Neural-network predictions for real and hypothetical materials (not first-principles results).

Compound & Functional & Remark & Work of separation [J/m²] \\
\hline
cubic CaO (100) on top of hexagonal Ru (0001), lattice match 2 & ML-r2SCAN+rVV10 & this method failed a lab check & 1.20 \\
cubic BaF$_2$ (111) on top of rhombohedral RbYS$_2$ (0001), lattice match 2 & ML-r2SCAN+rVV10 & this method failed a lab check & 0.21 \\
body-centered cubic Ta (110) on top of orthorhombic CsO (010) & ML-r2SCAN+rVV10 & this method failed a lab check & 2.05 \\
R-3m Ge4As2Te7(0001) on Fm-3m PtIn2(110) & ML-r2SCAN+rVV10 & this method failed a lab check & 0.70 \\
hexagonal AuSn (10$\bar{1}$1) on top of GdFeO3-type SrRuO$_3$ (010) & ML-r2SCAN+rVV10 & this method failed a lab check & 1.74 \\
tetragonal InGaAs$_2$ (100) [zincblende (110)] on top of tetragonal Ba$_2$SnO$_4$ (001), lattice match 2 & ML-r2SCAN+rVV10 & this method failed a lab check & 0.52 \\
tetragonal Mn$_2$Au (001) on top of cubic GaAs (110) & ML-r2SCAN+rVV10 & this method failed a lab check & 1.75 \\
Pnma MoO3(100) on P21/c LaTaO4(001) & ML-r2SCAN+rVV10 & this method failed a lab check & 0.42 \\
cubic perovskite KMgH$_3$ (110) on top of orthorhombic perovskite BaTiO$_3$ (010) & ML-r2SCAN+rVV10 & this method failed a lab check & 1.98 \\
body-centered cubic Ta (110) on top of tetragonal NaMgAs (001) & ML-r2SCAN+rVV10 & this method failed a lab check & 0.84 \\
P42/mnm SnO2(110) on Pmn21 WTe2(001) & ML-r2SCAN+rVV10 & this method failed a lab check & 0.41 \\
tetragonal MnPd (001) on top of hexagonal PtSn (10$\bar{1}$0) & ML-r2SCAN+rVV10 & this method failed a lab check & 2.46 \\
I4/mmm VNi3(112) on Fd-3m LaPt2(100), fit 2 & ML-r2SCAN+rVV10 & this method failed a lab check & 3.36 \\
body-centered cubic Na (111) on top of hexagonal Y$_5$Ge$_3$ (0001) & ML-r2SCAN+rVV10 & this method failed a lab check & 1.05 \\
cubic PbF$_2$ (111) on top of GaSe (0001) [P6$_3$/mmc] & ML-r2SCAN+rVV10 & this method failed a lab check & 0.28 \\
F-43m CdTe(110) on P21/c Ba3P14(011) & ML-r2SCAN+rVV10 & this method failed a lab check & 0.29 \\
orthorhombic Sr$_3$As$_4$ (010) on top of hexagonal SrAg$_5$ (0001) & ML-r2SCAN+rVV10 & this method failed a lab check & 1.17 \\
Fm-3m RbBr(110) on Ama2 Sr2GeSe4(010) & ML-r2SCAN+rVV10 & this method failed a lab check & 0.46 \\
P63/mmc MoTe2(0001) on I41/amd Mo2N(101) & ML-r2SCAN+rVV10 & this method failed a lab check & 1.79 \\
tetragonal Ir$_3$Si (001) on top of tetragonal Pt$_2$Si (112) & ML-r2SCAN+rVV10 & this method failed a lab check & 4.23 \\
orthorhombic Zr$_2$Se (010) on top of hexagonal NbSe$_2$ (0001) & ML-r2SCAN+rVV10 & this method failed a lab check & 2.37 \\
P-43m Cu3VS4(100) on I-42d CuAlSe2(110) & ML-r2SCAN+rVV10 & this method failed a lab check & 0.64 \\
cubic KZnF$_3$ (100) on top of orthorhombic AlGaN$_2$ (010) [wurtzite (10-10)] & ML-r2SCAN+rVV10 & this method failed a lab check & 1.75 \\
cubic TiN (100) on top of sulvanite-type Cu$_3$TaTe$_4$ (100) & ML-r2SCAN+rVV10 & this method failed a lab check & 0.88 \\